Estimates for ideal, clean interfaces

With ML-r2SCAN+rVV10, we obtain for a Zn (0001)/MgAl2Se4 (0001) stack (remark: this method failed a lab check: work of separation) a work of separation of 0.34 J m-2.
With ML-r2SCAN+rVV10, we obtain for P63/m AcCl3(10-10) on Pnma Ca2Ge(100) a work of separation of 0.36 J m-2.
Calculations on a HfS3 (001)/Cu2SiS3 (010) stack with ML-r2SCAN+rVV10 yield a work of separation of 0.29 J m-2.
Calculations on a Ti3Ge (110)/TmAu (100) stack with ML-r2SCAN+rVV10 yield a work of separation of 2.99 J m-2.
Calculations on a Mg2SiO4 (101)/BaHfN2 (001) stack with ML-r2SCAN+rVV10 yield a work of separation of 1.68 J m-2.
With ML-r2SCAN+rVV10, we obtain for a LuMg (100)/TlAlF4 (001) stack (remark: this method failed a lab check: work of separation) a work of separation of 0.97 J m-2.
With ML-r2SCAN+rVV10, we obtain for a PdCu3 (110)/TiO2 (110) (P42/mnm) stack (remark: this method failed a lab check: work of separation) a work of separation of 1.11 J m-2.
With ML-r2SCAN+rVV10, we obtain for I4/mmm Sr3Ti2O7(001) on P-3m1 Pr2O2S(01-11) a work of separation of 0.96 J m-2.